Estimates for ideal, clean interfaces

orthorhombic FeAl6(100) grown on cubic DyH2(110)
functional: ML-predicted r²SCAN+rVV10
work of separation: 1.7 J/m^2